ML estimates for materials that may not exist.

When bilayer Ti2SeS2 is calculated with ML-r2SCAN+rVV10 (remark: this method failed a lab check), the work of separation is 0.350 J/m².
We ran ML-r2SCAN+rVV10 with HSE06 band edges on Ru (0001) on top of LiYF4 (101) and found that its electron barrier is 4.27 eV.
We ran ML-DFT-r2SCAN on BaYInO4 in P2_1/c, No. 14 (remark: without LO-TO splitting) and found that its highest zone-center phonon is 652 cm⁻¹.
We ran ML-r2SCAN+rVV10 on the (100) face of BaAg2SiTe4 in I-42m, No. 121 and found that its ionization energy is 4.92 eV.
We ran ML-r2SCAN+U on SrSO3 in P2_1/c, No. 14 and found that its mean linear thermal expansion at 300 K is 16.1 ppm/K.
When ScIrO3 in Pnma is calculated with ML-DFT-r2SCAN (remark: without LO-TO splitting), the highest zone-center phonon is 659 cm⁻¹.
We ran ML-HSE06 + spin-orbit coupling on the interface of Si0.65625Ge0.21875Sn0.125 with Ge0.34375Si0.65625, (001) orientation, at the in-plane lattice constant of Si0.5Ge0.5 (remark: this method failed a lab check) and found that its electron barrier from the first layer into the second is -0.06 eV.
When the 1L arsenene/Os (10-10) interface is calculated with ML-r2SCAN+rVV10 with HSE06 band edges (remark: this method failed a lab check), the electron barrier is 0.99 eV.
We ran ML-DFT-r2SCAN on Y7Al4GaAg in P4/mmm, No. 123 and found that its predicted band gap is 0.00 eV.
When the interface of PbHfO3 with NaSbO3, (001) orientation, at the in-plane lattice constant of PbSn0.5Ti0.5O3 is calculated with an ML model of a dielectric-dependent hybrid + spin-orbit coupling (remark: this method failed a lab check), the hole barrier from the first layer into the second is 1.45 eV.
We ran ML-r2SCAN+rVV10 on Y2Be3B6O15 in Cc and found that its hole mass is 7.8 m_e.
When VNi2 on diamond(110) is calculated with ML-DFT-r2SCAN, the interface energy is 3.48 J/m².
When amorphous As58Mg42 oxide is calculated with ML-DFT-HSE06 (remark: a learned potential made the glass), the predicted gap with tail states is 4.55 eV.
We ran ML-DD-RSH-CAM with spin-orbit coupling on ZnRuF7 in C2221 and found that its predicted band gap is 6.37 eV.
When Sn(100) on MgAl2O4(001) (spinel structure) is calculated with ML-r2SCAN+rVV10 with HSE06 band edges, the electron barrier is 3.40 eV.
When Zr2TiO6 in P4_2/mnm, No. 136 (at 300 K) is calculated with ML-DFT-r2SCAN, the isotopically pure lattice thermal conductivity is 4.7 W/(m K).
When Sr2MnSnO6 in Fm-3m, No. 225 is calculated with ML-r2SCAN+U, the electron effective mass is 0.44 electron masses.
When Nd4ZnOSe6 in P6_3mc, No. 186 is calculated with ML-DFT-r2SCAN, the bulk modulus is 67 GPa.
We ran ML-DFT-HSE06 on Cs2Ag2SeS in P4mm and found that its predicted band gap is 1.99 eV.
We ran ML-r2SCAN+rVV10 on amorphous P41S11Se33Te15 (remark: a learned potential made the glass) and found that its Young's modulus is 16.5 GPa.
When Al0.8Ba0.2O1.4 glass is calculated with ML-DFT-r2SCAN (remark: a learned potential made the glass), the static dielectric constant is 9.5.
When TlBr3 in C2/m, No. 12 (at 300 K) is calculated with ML-r2SCAN+rVV10, the isotopically pure lattice thermal conductivity is 0.55 W/(m K).
When HoScO3 in Pnma, No. 62 (at 300 K) is calculated with ML-DFT-r2SCAN, the isotopically pure lattice thermal conductivity is 3.23 W/(m K).
We ran ML-r2SCAN+rVV10 on an InP (100) (F-43m)/GaN (110) (F-43m) junction (remark: this method failed a lab check) and found that its work of separation is 1.52 J/m².